// NaCl0.9F0.1 (Fm-3m): ML-estimated dielectric constant is 5.8
// Ba2YbNbCe0.0153Pr0.0027O6.036: ML-estimated dielectric constant is 36
// Pr0.49La0.51InO3: ML-estimated dielectric constant is 23
// Ba2SrWO6: ML-estimated bandgap is 3.80 electron volts
// Fe1.42Cr0.58O3: ML-estimated dielectric constant is 13
// Ni4.5Co0.5Ge2: ML-estimated C12 is 137 gigapascals
// Gd4SbS2: ML-estimated lattice component of the thermal conductivity is 12.7 W/(m K)
// La2Co15.88Ti1.12: ML-estimated Debye temperature Θ_D is 330 K
// Sr5Si2As6: ML-estimated average atomic volume is 28 Å³